BaMg₂Bi₂ [P-3m1], bismuth self-interstitial, in the growth that favours it most / ML-r2SCAN+rVV10 with HSE06 band edges (remark: further charges may be stable) / formation energy with Fermi level in mid gap 2.18 eV
SiP [Cmc2₁], cesium at an interstitial site, in the growth that favours it most / ML-r2SCAN+rVV10 with HSE06 band edges (remark: further charges may be stable) / formation energy with Fermi level in mid gap 3.41 eV
Mg₃SiTe [Imma], molybdenum dopant on a silicon site, in the growth that favours it most / ML-r2SCAN with HSE06 band edges (remark: further charges may be stable) / formation energy with Fermi level in mid gap 2.84 eV
MgCdSe₂ [Pmn2₁], cadmium vacancy, in the growth that favours it most / ML-r2SCAN+rVV10 with HSE06 band edges (remark: further charges may be stable) / formation energy with Fermi level in mid gap 1.82 eV
Cu₂In₂SeS₃ [C2], chlorine at an interstitial site / an ML model of the study of a defect (r2SCAN, against HSE06's band edges) (remark: further charges may be stable) / defect's formation energy in mid-gap, under the growth that favours it 2.62 eV
Zn4Cd3GaCuTe9 [Cm], Ba on Cu's site, in the growth that favours it most / ML-r2SCAN+rVV10 with HSE06 band edges (remark: further charges may be stable) / formation energy with Fermi level in mid gap 2.23 eV
ZnIn₂SnP₄ [I-42m], aluminum dopant on a tin site, in the growth that favours it most / ML-r2SCAN with HSE06 band edges (remark: further charges may be stable) / formation energy with Fermi level in mid gap 0.16 eV
Ag3PSe4 [I-42m], Ag vacancy, in the growth that favours it most / ML-r2SCAN with HSE06 band edges (remark: further charges may be stable) / formation energy with Fermi level in mid gap -0.08 eV
MgSiN2 [Pna21], Al on Mg's site, in the growth that favours it most / ML-r2SCAN with HSE06 band edges (remark: further charges may be stable) / formation energy with Fermi level in mid gap 0.10 eV
BiTaO₄ [P-1], bismuth self-interstitial / an ML model of the study of a defect (r2SCAN, against HSE06's band edges) (remark: further charges may be stable) / defect's formation energy in mid-gap, under the growth that favours it 2.96 eV
Sc₂SrSe₄ [Pnma], hydrogen at an interstitial site / an ML model of the study of a defect (r2SCAN+rVV10, against HSE06's band edges) (remark: further charges may be stable) / defect's formation energy in mid-gap, under the growth that favours it 1.73 eV
GeSe [Cmcm], nitrogen dopant on a selenium site, in the growth that favours it most / ML-r2SCAN with HSE06 band edges (remark: further charges may be stable) / formation energy with Fermi level in mid gap 1.91 eV
Sr₂Al₆O₁₁ [Pnnm], silver dopant on an aluminum site, in the growth that favours it most / ML-r2SCAN with HSE06 band edges (remark: further charges may be stable) / formation energy with Fermi level in mid gap 1.97 eV
Ga4AsP3 [P-43m], Ni on Ga's site, in the growth that favours it most / ML-r2SCAN with HSE06 band edges (remark: further charges may be stable) / formation energy with Fermi level in mid gap 1.31 eV
kiddcreekite (Cu₆SnWS₈), zinc dopant on a copper site, in the growth that favours it most / ML-r2SCAN with HSE06 band edges (remark: further charges may be stable) / formation energy with Fermi level in mid gap 0.65 eV
AlGe₃N₅ [Cmc2₁], aluminum antisite on the nitrogen site, in the growth that favours it most / ML-r2SCAN with HSE06 band edges (remark: further charges may be stable) / formation energy with Fermi level in mid gap 5.59 eV
C₁₄H₈S₄ [Cc], calcium dopant on a hydrogen site / an ML model of the study of a defect (r2SCAN, against HSE06's band edges) (remark: further charges may be stable) / defect's formation energy in mid-gap, under the growth that favours it 3.13 eV
Ba₄Hf₃O₁₀ [I4/mmm], bromine dopant on an oxygen site, in the growth that favours it most / ML-r2SCAN with HSE06 band edges (remark: further charges may be stable) / formation energy with Fermi level in mid gap 0.78 eV
MgF₂ [P4₂/mnm], tellurium dopant on a fluorine site, in the growth that favours it most / ML-r2SCAN with HSE06 band edges (remark: further charges may be stable) / formation energy with Fermi level in mid gap 4.37 eV
Bi₇Pa₃O₁₈ [P1], fluorine dopant on an oxygen site, in the growth that favours it most / ML-r2SCAN with HSE06 band edges (remark: further charges may be stable) / formation energy with Fermi level in mid gap -0.19 eV
AlCAsO6 [P42nm], interstitial H / an ML model of the study of a defect (r2SCAN, against HSE06's band edges) (remark: further charges may be stable) / defect's formation energy in mid-gap, under the growth that favours it 0.92 eV
Cu₂Cr₂TeSe₃ [C2], tellurium vacancy, in the growth that favours it most / ML-r2SCAN with HSE06 band edges (remark: further charges may be stable) / formation energy with Fermi level in mid gap 2.14 eV
IrSbS [Pbca], fluorine dopant on a sulfur site, in the growth that favours it most / ML-r2SCAN with HSE06 band edges (remark: further charges may be stable) / formation energy with Fermi level in mid gap 1.73 eV
Al₂GeI₈ [C2/m], palladium dopant on an aluminum site / an ML model of the study of a defect (r2SCAN+rVV10, against HSE06's band edges, with one trapped carrier's self-interaction removed) (remark: further charges may be stable) / defect's formation energy in mid-gap, under the growth that favours it 1.25 eV